ML estimates for known or invented materials (not first-principles results):

ML-DFT (r2SCAN) gives CsF$_4$Pr (Pnma) an average linear thermal expansion coefficient at 300 K of 19.3 ppm/°C.

ML-hybrid DFT (HSE06) gives lithium metastannate (C2/m) an enthalpy of formation of -1.92 eV atom⁻¹.

ML-r2SCAN and r2SCAN+rVV10 predicts that O$_4$Sb$_2$Sr$_3$Te$_2$ (I4$_1$/acd) has an ε$_s$ of 42.6.

ML-DFT (r2SCAN) gives MoRh$_3$ deposited on GaP(001) an areal energy density of the interface of 0.40 J m⁻².

ML-r2SCAN with HSE06 band edges predicts that MoB deposited on GaN(000-1) (remark: this method failed a lab check) has an electron barrier height of 0.36 eV.

ML-RPBE predicts that the (11-23) surface of In2NbZn3 (P63/mmc) has an E$_{ad}$ of N using RPBE of -0.87 eV.

ML-DFT (r2SCAN) gives Mg2Fe3Zn (R-3m) an enthalpy of formation of 0.06 eV atom⁻¹.

ML-r2SCAN+rVV10 predicts that the Cu(111)/MgCO$_3$(10−14) interface (remark: this method failed a lab check) has a reversible work per unit area to separate the interface into two free surfaces of 0.49 J m⁻².

ML-DFT (r2SCAN) gives CaO$_5$Ti$_2$ (C2/c) a CBM effective mass of 1.87 m₀.

ML-r2SCAN+rVV10 predicts that melt-quenched amorphous BYZrSiO$_x$ (B:Y:Zr:Si = 51:20:15:14) (remark: a learned potential made the glass) has a density ρ of 3.46 g/cm³.

ML-RPBE gives the (1 0 2) surface of As$_4$Cu$_4$Ni$_3$Pt (P-4m2) an energy of adsorption of CO (GGA-RPBE) of -1.12 eV.

ML-DFT (r2SCAN) predicts that Cr/V site exchange in Cr$_2$V (Cmcm) (charge: 0) has a defect formation energy E$_{form}$ of a closely spaced antisite pair of 0.34 eV.

ML-DFT (PBEsol) predicts that Nb$_7$Si$_{12}$ (P6/m) has a bulk modulus of 185 GPa.

ML-r2SCAN+rVV10 predicts that Na2Mg3TiF12 (I213) has a predicted VBM–CBM gap of 5.22 eV.

ML-r2SCAN+U+rVV10 predicts that Na$_2$O$_{11}$P$_4$ (P-1) has an elastic shear modulus of 22.9 GPa.

ML-r2SCAN+rVV10 gives the 1T-Nb$_2$CS$_2$ bilayer (remark: this method failed a lab check) an energy per unit area required to separate the layers of 0.393 J m⁻².